Within ML-r²SCAN, Zr2Ti6Co8C3N (space group R3, #146) is found to have an E_form of -0.57 eV atom⁻¹. Within ML-r²SCAN, the nickel–titanium anti-site defect pair in Y3ZrTi2Ga2Ni4 (space group Pnma, #62) (charge: 0) is found to have a site-exchange energy for two neighboring atoms of 1.39 eV. Within ML-r²SCAN, Sr3AtO6 (space group R-3, #148) is found to have an estimated bandgap energy of 0.29 eV. Within ML-r2SCAN with HSE06 band edges, a C49-TiSi2 contact to GaSb(001) (remark: this method failed a lab check) is found to have a Schottky barrier to the conduction band of 0.38 eV.